Task: estimate the ML-r2SCAN result for crystalline PdWN2 on amorphous ZrO2 (remark: a learned potential made the glass).
Answer: unrelaxed W_sep 2.02 J/m²

Task: estimate the ML-r2SCAN and r2SCAN+rVV10 result for Cr6SiMoSe2O21 (P-1).
Answer: static dielectric constant 10.2

Task: estimate the ML-r2SCAN result for melt-quenched amorphous Ta14.2Ti11.5Te5.3O69 (remark: a learned potential made the glass).
Answer: E_form -2.58 eV per atom

Q: What does ML-r2SCAN+rVV10 give for a Cr2AlC(0001) [P6_3/mmc]/Al6Ge5(11-20) [R-3c] stack (remark: this method failed a lab check)?
A: The interface separation energy is 3.95 J/m².